These calculated values have been blurred a little, so none is exact

At the approximate DFT-HSE06 level, a Fe atom occupying a Ga lattice site complexed with an O atom occupying a N lattice site in wurtzite GaN [P63mc, #186] shows a transition level below conduction band (+1/0) of 1.9 eV.
According to approximate DFT-HSE06, Si on Zr's site next to interstitial H in monoclinic ZrO2 [P21/c] has a transition level above valence band (+1/-1) of 3.37 eV.
According to approximate DFT-HSE06, a Sr atom occupying a La lattice site complexed with a La-site vacancy in rhombohedral LaAlO3 [R-3c, #167] (remark: Sr_La–v_La(+1) has rearranged away from the named sites; the host may rearrange around Sr_La–v_La(+1); a lower state of Sr_La–v_La(+1) may be missing) has a binding energy (positive if they attract) (Sr_La(0) + v_La(+1) → Sr_La–v_La(+1)) of 1.25 eV.
At the approximate DFT-HSE06 level, a Be atom occupying an Al lattice site complexed with a N-site vacancy in wurtzite AlN [P63mc, #186] shows a binding energy (positive if they attract) (Be_Al(-1) + v_N(+1) → Be_Al–v_N(0)) of 1.67 eV.